Estimated by a model fitted to DFT

[ML-DFT-HSE06] α-quartz SiO2 in P3221, interstitial H next to interstitial K (remark: shallow levels aren't counted): (0/-2) defect level below the bottom of the conduction band = 0.09 eV
[ML-DFT-HSE06] gallium arsenide, diffusion of the O(As)-V(As) complex, charge state 0: migration barrier = 2.6 eV
[ML-DFT-HSE06] monoclinic gallium oxide, scandium-copper pair (Sc(Ga)–Cu(i)): E_bind for Sc(Ga)^{0} + Cu(i)^{+2} -> (Sc(Ga)–Cu(i))^{+2} (positive if bound) = 0.07 eV
[surrogate DFT-HSE06] indium phosphide, titanium-zirconium pair (Ti(In)–Zr(In)): E_bind for Ti(In)^{+1} + Zr(In)^{+1} -> (Ti(In)–Zr(In))^{+2} (positive if bound) = -0.27 eV
[ML-estimated DFT-HSE06] aluminum nitride, manganese-nitrogen pair (Mn(Al)–N(i)): E_bind for Fermi energy at the conduction band edge (positive if bound) = -0.81 eV
[surrogate DFT-HSE06] rutile tin dioxide, boron-phosphorus pair (B(Sn)–P(Sn)): E_bind for B(Sn)^{+1} + P(Sn)^{+1} -> (B(Sn)–P(Sn))^{+2} (positive if bound) = 0.7 eV
[surrogate DFT-HSE06] 4H-silicon carbide, chlorine dopant on a silicon site paired with an interstitial vanadium atom (remark: shallow levels aren't counted): (+1/0) defect level above the top of the valence band = 1.74 eV
[estimated DFT-HSE06] monoclinic zirconia in P21/c, cadmium-molybdenum pair (Cd(Zr)–Mo(Zr)): E_bind for Fermi energy at mid-gap (positive if bound) = 1.11 eV
[estimated DFT-HSE06] rutile titanium dioxide in P42/mnm, gallium-tin pair (Ga(Ti)–Sn(Ti)) (remark: shallow levels aren't counted): (+1/0) defect level above the top of the valence band = 0.31 eV
[surrogate DFT-HSE06] zinc-blende ZnS in F-43m, As on Zn's site next to Mg on Zn's site: E_bind for As(Zn)^{+1} + Mg(Zn)^{0} -> (As(Zn)–Mg(Zn))^{+1} (positive if bound) = 0.17 eV
[surrogate DFT-HSE06] m-hafnium oxide, manganese-sodium pair (Mn(Hf)–Na(i)) (remark: shallow levels aren't counted): (+1/0) defect level above the top of the valence band = 1.51 eV
[surrogate DFT-HSE06] magnesium oxide, sodium-fluorine pair (Na(Mg)–F(i)): E_bind for Fermi energy at the valence band edge (positive if bound) = 0.91 eV
[surrogate DFT-HSE06] 2H-MoS2 in P63/mmc, F on S's site next to Re on Mo's site (remark: shallow levels aren't counted): (+1/0) defect level above the top of the valence band = 0.53 eV
[estimated DFT-HSE06] CuAu-I ordered InGaAs2 in P-4m2, interstitial potassium atom paired with an interstitial vanadium atom, compositionally ordered alloy: E_bind for K(i)^{+1} + vanadium(i)^{+2} -> (K(i)–vanadium(i))^{+3} (positive if bound) = -0.43 eV
[surrogate DFT-HSE06] wurtzite ZnO in P63mc, C on O's site next to Zn on O's site (remark: shallow levels aren't counted): (+3/+2) defect level above the top of the valence band = 1.02 eV
[ML-predicted DFT-HSE06] h-boron nitride in P63/mmc, lutetium-vacancy pair (Lu(B)–V(N)): E_bind for neutral defects (positive if bound) = 3.91 eV
[ML-DFT-HSE06] gallium phosphide, selenium-zinc pair (Se(P)–Zn(Ga)): E_bind for Se(P)^{+1} + Zn(Ga)^{-1} -> (Se(P)–Zn(Ga))^{0} (positive if bound) = 0.59 eV
[ML-predicted DFT-HSE06] SnO in P4/nmm, Cr migration by the interstitial mechanism, tetragonal, charge 0: migration barrier = 0.9 eV
[estimated DFT-HSE06] Ge in Fd-3m, C migration by the interstitial mechanism, diamond-cubic, charge +2: migration barrier = 0.58 eV
[estimated DFT-HSE06] cubic yttrium oxide in Ia-3, carbon-fluorine pair (C(O)–F(O)): E_bind for C(O)^{-2} + F(O)^{+1} -> (C(O)–F(O))^{-1} (positive if bound) = 1.01 eV
[surrogate DFT-HSE06] wurtzite GaN in P63mc, La on Ga's site next to Ti on Ga's site: E_bind for La(Ga)^{0} + Ti(Ga)^{+1} -> (La(Ga)–Ti(Ga))^{+1} (positive if bound) = 0.26 eV
[estimated DFT-HSE06] α-alumina in R-3c, fluorine-molybdenum pair (F(O)–Mo(Al)): E_bind for F(O)^{-1} + Mo(Al)^{-2} + e⁻ -> (F(O)–Mo(Al))^{-4} (positive if bound) = 2.32 eV
[ML-predicted DFT-HSE06] HZO in Pc, magnesium-chromium pair (Mg(Hf)–Cr(i)), compositionally ordered alloy: E_bind for Mg(Hf)^{-2} + Cr(i)^{-1} -> (Mg(Hf)–Cr(i))^{-3} (positive if bound) = 0.03 eV
[ML-DFT-HSE06] bixbyite scandium oxide, beryllium-tantalum pair (Be(Sc)–Ta(Sc)): E_bind for Be(Sc)^{-1} + Ta(Sc)^{+2} -> (Be(Sc)–Ta(Sc))^{+1} (positive if bound) = 0.87 eV
[surrogate DFT-HSE06] wurtzite beryllium oxide, diffusion of the C(O)-V(O) complex, charge state -2: migration barrier = 5.29 eV
[ML-estimated DFT-HSE06] cubic diamond (carbon), bismuth-fluorine pair (Bi(C)–F(C)): E_bind for neutral defects (positive if bound) = 6.45 eV
[estimated DFT-HSE06] bixbyite indium oxide, strontium-fluorine pair (Sr(In)–F(i)) (remark: shallow levels aren't counted): (0/-1) defect level above the top of the valence band = 0.89 eV
[ML-predicted DFT-r2SCAN] TiSi2 in Fddd, N migration by the vacancy mechanism, C54, on Si's site, paired with a vacancy of Si: migration barrier = 1.14 eV
[surrogate DFT-HSE06] diamond cubic Si in Fd-3m, Ag on Si's site next to B on Si's site: E_bind for Ag(Si)^{+1} + B(Si)^{-1} -> (Ag(Si)–B(Si))^{0} (positive if bound) = 0.64 eV
[ML-estimated DFT-HSE06] zircon-type hafnium silicate, cadmium-antimony pair (Cd(Si)–Sb(Hf)) (remark: shallow levels aren't counted): (-1/-3) defect level above the top of the valence band = 4.99 eV
[estimated DFT-HSE06] rutile GeO2 in P42/mnm, Ti on Ge's site next to W on Ge's site: E_bind for neutral defects (positive if bound) = 0.14 eV
[ML-predicted DFT-HSE06] hexagonal La2O3 in P-3m1, C on La's site next to interstitial N (remark: shallow levels aren't counted): (+2/0) defect level below the bottom of the conduction band = 2.89 eV